orthorhombic BiHg2La2Na2Rb2SbAs2 (Pmn2_1, #31)
functional: ML-r2SCAN
B0: 29.3 GPa